1. P-6m2 NbN(10-10) on Fm-3m KBr(100): ML-r2SCAN+rVV10 shortest interatomic distance across the interface 3.17 Å
2. Mn5Co6Ge (C2/m): ML-DFT-r2SCAN spin polarisation of the current 83 %